Learned estimates of DFT results for possibly hypothetical materials (not simulated directly):

At the ML model of the study of adsorption in HSE06+D4 (starting from r²SCAN's structures) level, a (100)-oriented surface of Ti15WO16 [Im-3m, no. 229] shows an energy of adsorption of hydrogen from D4-corrected HSE06 of -0.9 eV.

At the ML-r²SCAN level, the (001) surface of Mn11Sb8 [Pnma] shows an adsorption energy E_ads of S at the r2SCAN level of -2.0 eV.

At the ML-RPBE level, the (100) surface of Ni5P2 [C2/c] shows an E_ad of H using RPBE of -0.3 eV.

At the ML-RPBE level, a (110)-oriented surface of La8NiRh2C [P2/m, no. 10] shows an E_ad of O using RPBE of -2.9 eV.

At the ML-r²SCAN level, the (101) surface of Ni3Pd [P4/mbm] shows an adsorption energy E_ads of H at the r2SCAN level of -0.5 eV.

According to ML-r²SCAN, a (11-21)-oriented surface of Mn7Cu2Ga3 [P6/m, no. 175] has an adsorption energy E_ads of H at the r2SCAN level of -0.8 eV.

At the ML-r²SCAN level, a (0001)-oriented surface of Mg3InB2 [P3m1, no. 156] shows an adsorption energy E_ads of S at the r2SCAN level of -1.9 eV.

According to an ML model of the study of adsorption in HSE06+D4 (starting from r²SCAN's structures), a (10-13)-oriented surface of Ta2ErB6 [P6/mmm, no. 191] has an energy of adsorption of oxygen from D4-corrected HSE06 of -2.1 eV.

At the ML-RPBE level, a (10-10)-oriented surface of Sr2Zn3Al [P-6m2, no. 187] shows a RPBE E_ad(CO) of -0.8 eV.

At the ML model of the study of adsorption in HSE06 (starting from r²SCAN's structures) level, a (110)-oriented surface of Ca3Y3Zn3Ga14Pt9 [Immm, no. 71] shows a N adsorption energy (HSE06) of -0.4 eV.

At the ML model of the study of adsorption in HSE06 (starting from r²SCAN's structures) level, a (100)-oriented surface of BaS (barium sulfide) [Fm-3m, no. 225] shows a H adsorption energy (HSE06) of 1.5 eV.

At the ML-r²SCAN level, a (010)-oriented surface of Pb3Se [Cmcm, no. 63] shows an adsorption energy E_ads of F at the r2SCAN level of -0.4 eV.

At the ML model of the study of adsorption in HSE06 (starting from r²SCAN's structures) level, the (11-20) surface of MgTi2Ir3 [P-3m1] shows a H adsorption energy (HSE06) of -1.1 eV.

At the ML-RPBE level, a (101)-oriented surface of CrNi6Zn [P4/mmm, no. 123] shows a RPBE E_ad(CH3) of 0.4 eV.

According to ML-RPBE, a (10-11)-oriented surface of Ru2C [P-31m, no. 162] has an E_ad of S using RPBE of -1.7 eV.

At the ML-RPBE level, a (010)-oriented surface of TaPtNi2 [Pmmn, no. 59] shows an E_ad of H using RPBE of -0.5 eV.

According to an ML model of the study of adsorption in HSE06+D4 (starting from r²SCAN's structures), a (102)-oriented surface of CaPt4In6 [I-42m, no. 121] has an energy of adsorption of CO from the D4-corrected HSE06 hybrid functional of -1.6 eV.

At the ML-BEEF-vdW, on RPBE's structures level, a (112)-oriented surface of Lu2ZrO5 [Cmcm, no. 63] shows a BEEF-vdW hydrogen adsorption energy E_ads of 0.8 eV.

According to an ML model of the study of adsorption in HSE06 (starting from r²SCAN+rVV10's structures), the (001) surface of Zn4Cr13Pd3 [Pmm2] has a S adsorption energy (HSE06) of -1.5 eV.

According to an ML model of the study of adsorption in HSE06 (starting from r²SCAN's structures), a (112)-oriented surface of MgCrO4 (magnesium chromate) [Cmcm, no. 63] has a N adsorption energy (HSE06) of 2.9 eV.

According to an ML model of the study of adsorption in HSE06 (starting from r²SCAN's structures), the (001) surface of Hf2ZnGe2 [C2/m] has a H adsorption energy (HSE06) of -0.3 eV.

At the ML model of the study of adsorption in HSE06 (starting from r²SCAN's structures) level, a (010)-oriented surface of Ni2HgGeS4 [Cmc21, no. 36] shows a H adsorption energy (HSE06) of 0.2 eV.

According to an ML model of the study of adsorption in HSE06+D4 (starting from r²SCAN's structures), the (10-1) surface of Hf3GeO8 [P-1] has an energy of adsorption of OH from the D4-corrected HSE06 hybrid functional of 1.7 eV.

At the ML-r²SCAN level, a (310)-oriented surface of Y12Zn6Sn [Im-3, no. 204] shows an adsorption energy E_ads of N at the r2SCAN level of -3.2 eV.

At the ML-RPBE level, the (10-12) surface of Mg6Al9Zn2In3 [P63/mmc] shows an E_ad of O using RPBE of -1.6 eV.

At the ML model of the study of adsorption in HSE06+D4 (starting from r²SCAN+rVV10's structures) level, the (102) surface of Y4ScZn5 [P4/mmm] shows an energy of adsorption of CO from the D4-corrected HSE06 hybrid functional of -2.2 eV.

According to an ML model of the study of adsorption in HSE06+D4 (starting from r²SCAN's structures), a (31-1)-oriented surface of Zr2Ta2C3 [C2/m, no. 12] has an energy of adsorption of CO from the D4-corrected HSE06 hybrid functional of -3.0 eV.

At the ML model of the study of adsorption in HSE06+D4 (starting from r²SCAN+rVV10's structures) level, a (010)-oriented surface of Tb2Au2In [Cmmm, no. 65] shows an energy of adsorption of CO from the D4-corrected HSE06 hybrid functional of -1.6 eV.

At the ML-r²SCAN level, a (10-10)-oriented surface of NbO (niobium monoxide) [P63/mmc, no. 194] shows an adsorption energy E_ads of H at the r2SCAN level of -0.8 eV.

According to an ML model of the study of adsorption in HSE06 (starting from r²SCAN's structures), the (20-1) surface of CsY3Ir2Te6 [C2/m] has an E_ads of CO (HSE06) of -1.8 eV.

According to an ML model of the study of adsorption in HSE06 (starting from r²SCAN's structures), a (103)-oriented surface of LaNi2Al5 [Immm, no. 71] has an E_ads of OH (HSE06) of -1.4 eV.

At the ML-RPBE level, the (103) surface of Fe2Ir [I4/mmm] shows an E_ad of N using RPBE of -0.3 eV.